Output of a DFT surrogate for materials that may not exist (not simulated directly).

When monoclinic AgYMgWO$_6$ (001) (space group C2/m) is calculated with an ML model of the study of adsorption in HSE06 (starting from r2SCAN's structures), the HSE06 adsorption energy of OH is 1.9 eV. When the (110) surface of Sm4YCu3 (space group Pmm2) is calculated with an ML model of the study of adsorption in HSE06+D4 (starting from r2SCAN's structures), the HSE06-D4 adsorption energy of CO is -2.5 eV. We ran ML-RPBE on the (001) surface of Sr8Ga4GeSb3 (space group Cm) and found that its CO adsorption energy using the revised PBE functional of Hammer, Hansen and Nørskov is -0.6 eV. We ran ML-RPBE on hexagonal SrPd$_5$ (10$\bar{1}$0) (space group P6/mmm) and found that its ΔE_H (RPBE) is -0.5 eV. When tetragonal Fe$_3$Ge$_2$Si$_2$ (102) (space group P4/mmm) is calculated with an ML model of the study of adsorption in HSE06 (starting from r2SCAN's structures), the hydrogen adsorption energy calculated with the HSE06 hybrid functional is -0.4 eV. When mullite-type Bi$_2$Al$_4$O$_9$ (120) is calculated with ML-RPBE, the CO adsorption energy using the revised PBE functional of Hammer, Hansen and Nørskov is -0.3 eV. We ran ML-RPBE on monoclinic Au$_2$PbSn (010) (space group Pm) and found that its ΔE_H (RPBE) is 0.3 eV. We ran an ML model of the study of adsorption in HSE06 (starting from r2SCAN's structures) on tetragonal LaPd$_4$Bi$_4$ (001) (space group I4/m) and found that its hydrogen adsorption energy calculated with the HSE06 hybrid functional is 0.1 eV. When tetragonal Y$_2$Pd$_4$As$_3$ (114) (space group I$\bar{4}$m2) is calculated with ML-DFT (r2SCAN), the OOH adsorption energy (r2SCAN) is 2.2 eV. We ran ML-DFT (r2SCAN) on tetragonal Gd$_3$Sc$_2$Sn$_2$O$_7$ (001) (space group P4/nmm) and found that its ΔE_S* (r2SCAN) is -2.1 eV. We ran ML-RPBE on tetragonal Cu$_7$Ag (103) (space group I4/mmm) and found that its CH$_3$ adsorption energy using the revised PBE functional of Hammer, Hansen and Nørskov is 1.0 eV. We ran ML-DFT (r2SCAN) on tetragonal LaSc$_4$Au$_5$ (001) (space group P4/mmm) and found that its ΔE_H* (r2SCAN) is -0.6 eV. When the (20-21) surface of LaIr6B4 (space group P6/mmm) is calculated with an ML model of the study of adsorption in HSE06+D4 (starting from r2SCAN's structures), the E$_{ads}$(H) from HSE06+D4 is -1.1 eV. When orthorhombic Ta$_2$Si$_3$ (041) (space group Cmcm) is calculated with ML-RPBE, the CO adsorption energy using the revised PBE functional of Hammer, Hansen and Nørskov is -1.2 eV. When hexagonal LaY$_2$In$_3$O$_9$ (11$\bar{2}$0) (space group P6$_3$) is calculated with ML-RPBE, the ΔE_H (RPBE) is -0.2 eV. When the (0001) surface of TcRh3 (space group P63/mmc) is calculated with ML-BEEF-vdW, on RPBE's structures, the ΔE$_{ads}$ of O* (DFT, BEEF-vdW) is -0.3 eV.